Rough figures, taken from calculations and perturbed at random

Task: estimate the approximate HSE06 result for B on Si's site next to P on Si's site in α-quartz SiO2.
Answer: association energy for B_Si(-1) + P_Si(+1) → B_Si–P_Si(0) 1.62 eV

Q: What does approximate HSE06 give for the Cl_O substitutional defect as a nearest neighbour of substitutional Zn on the Al site in α-Al2O3?
A: The ε(+2/+1) − E_V is 0.54 eV.

Q: What does approximate r2SCAN give for Fe in interstitial configuration in charge state +3 in HfZrO4 (space group Pc) (ordered ferroelectric, unpaired electrons: 1) (remark: If the spin changes on the way, to 3 unpaired electrons, the barrier in r2SCAN in the smaller cell could be as low as 2.37 eV; If the spin changes on the way, to 5 unpaired electrons, the barrier in r2SCAN could be as low as 2.23 eV; If the spin changes on the way, to 5 unpaired electrons, the barrier in HSE06 could be as low as 2.06 eV)?
A: The migration energy (along [1 0 0]) is 3.41 eV.

Q: What does approximate HSE06 give for a complex of Si in place of one B atom and a vacant B site in h-BN (space group P63/mmc) (remark: v_B can rearrange into a lower defect)?
A: The energy lowering upon pairing, Si_B(0) + v_B(-1) → Si_B–v_B(-1) is 2.82 eV.

Q: What does approximate HSE06 give for one C atom in place of a host N atom and the Al-on-Si substitution on neighbouring sites in sinoite (Si2N2O)?
A: The binding energy, neutral complex from neutral partners is 0.13 eV.

Task: estimate the approximate HSE06 result for an extra, interstitial N atom paired with an extra, interstitial N atom in monoclinic HfO2.
Answer: -1/-2 thermodynamic level below the CBM 2.24 eV

Task: estimate the approximate r2SCAN result for Zn interstitial in the +2 charge state in ZrO2 (space group P42/nmc) (tetragonal) (remark: r2SCAN's barrier changed by +0.35 eV from the smaller supercell to the larger, so it may not be converged in the cell's size; With this defect the whole of the smaller supercell can distort from the tetragonal structure, and fall in r2SCAN by 0.3 eV; The lowest form's or the saddle's largest moves, in the smaller cell and then in HSE06, add up to over 0.8 Å, so HSE06's value is less sure).
Answer: diffusion barrier (in all three dimensions) 2.39 eV

Task: estimate the approximate HSE06 result for a complex of Na at a Zn site and a Zn vacancy in zinc-blende ZnS (space group F-43m) (remark: Na_Zn–v_Zn can rearrange into a lower defect).
Answer: binding energy (attraction positive) for Na_Zn(-1) + v_Zn(-2) → Na_Zn–v_Zn(-3) -1.25 eV